# Output of a DFT surrogate for materials that may not exist (not calculations)

Ba2Ti7O16 (R-3) was studied in ML-r²SCAN, without spin-orbit coupling, over all directions, where its mean electron mass equals 5.9 m_e.